Estimated by a model fitted to DFT

1. hexagonal Ta3AlC2(0001) grown on CsCl-type TmTl(100): surrogate r2SCAN+rVV10 work of separation per unit area 3.42 J/m^2
2. L12 NbRh3(100) grown on brownmillerite Ba2In2O5(100): surrogate r2SCAN+rVV10 (remark: this method failed a lab check: work of separation) work of separation per unit area 2.66 J/m^2